Machine-learning estimates, not calculations

Compound; Symmetry; Case; Method; Remark; Result
wurtzite AlN; P63mc; Sc on Al's site next to interstitial Mn; surrogate hybrid DFT (HSE06); -; binding energy (positive if they attract) (between neutral defects) 0.43 eV
tetragonal hafnium silicate; I41/amd; pair made of Sc at the Hf position and Y at the Si position (Sc(Hf)–Y(Si)); ML-hybrid DFT (HSE06); -; binding energy (positive if they attract) (Sc_Hf(-1) + Y_Si(0) → Sc_Hf–Y_Si(-1)) 0.36 eV
WS2; P63/mmc; Sn migration by the interstitial mechanism, bulk 2H, charge +1; surrogate DFT (r2SCAN); -; migration barrier 1.28 eV
monoclinic IGZO; P2/m; pair made of Sc at the Zn position and interstitial N (Sc(Zn)–N(i)), compositionally ordered alloy; ML-hybrid DFT (HSE06); -; binding energy (positive if they attract) (Sc_Zn(+1) + N_i(+2) → Sc_Zn–N_i(+3)) -0.92 eV
molybdenite (molybdenum disulfide); P63/mmc; pair made of Te at the S position and a Mo self-interstitial (Te(S)–Mo(i)); surrogate hybrid DFT (HSE06); -; binding energy (positive if they attract) (between neutral defects) 0.03 eV
hexagonal boron nitride; P63/mmc; Pd(i) migration, hexagonal, +2 charge state; ML-DFT (r2SCAN); -; migration barrier 0.55 eV
monoclinic ordered Hf0.5Zr0.5O2; Pc; pair made of As at the O position and Be at the Zr position (As(O)–Be(Zr)), compositionally ordered alloy; ML-predicted hybrid DFT (HSE06); shallow levels aren't counted; transition level above valence band (+5/+3) 1.58 eV
α-quartz SiO2; P3221; B on Si's site next to a vacancy of Si; ML-hybrid DFT (HSE06); shallow levels aren't counted; transition level above valence band (-4/-5) 6.28 eV
zinc-blende GaAs; F-43m; Lu on Ga's site next to Re on Ga's site; ML-hybrid DFT (HSE06); -; binding energy (positive if they attract) (Lu_Ga(0) + Re_Ga(+1) → Lu_Ga–Re_Ga(+1)) 0.13 eV
m-zirconia; -; pair made of Hf at the Zr position and Mn at the Zr position (Hf(Zr)–Mn(Zr)); ML-hybrid DFT (HSE06); -; binding energy (positive if they attract) (between neutral defects) -0.01 eV
α-quartz germanium dioxide; P3121; pair made of Sr at the Ge position and interstitial C (Sr(Ge)–C(i)); ML-predicted hybrid DFT (HSE06); -; binding energy (positive if they attract) (Sr_Ge(0) + C_i(+2) → Sr_Ge–C_i(+2)) 2.04 eV
bixbyite indium oxide; -; pair made of Ga at the In position and interstitial Na (Ga(In)–Na(i)); ML-estimated hybrid DFT (HSE06); -; binding energy (positive if they attract) (Ga_In(0) + Na_i(+1) → Ga_In–Na_i(+1)) 0.23 eV
wurtzite GaN; P63mc; F on N's site next to a vacancy of N; ML-predicted hybrid DFT (HSE06); -; binding energy (positive if they attract) (Fermi level at the conduction band's bottom) 0.88 eV
orthorhombic disilicon dinitride oxide; Cmc21; C(i) migration, orthorhombic, -2 charge state; estimated DFT (r2SCAN); -; migration barrier 2.16 eV
ferroelectric orthorhombic hafnium oxide; -; pair made of Lu at the Hf position and an O self-interstitial (Lu(Hf)–O(i)); ML-predicted hybrid DFT (HSE06); shallow levels aren't counted; transition level above valence band (+2/+1) 0.52 eV
cubic titanium carbide; Fm-3m; vacancy-mediated P diffusion on the C sublattice, rock-salt; estimated DFT (r2SCAN); -; migration barrier 4.52 eV